Estimated by a model fitted to DFT

formula & functional & work of separation [J/m²] \\
\hline
P6/mmm YSi2(11-20) on Pnma Ru2Si(001) & ML-predicted r²SCAN+rVV10 & 3.44 \\
Fm-3m Co2MnGa(110) with an I4/m Zr5Te4(100) overlayer & ML-predicted r²SCAN+rVV10 & 1.72 \\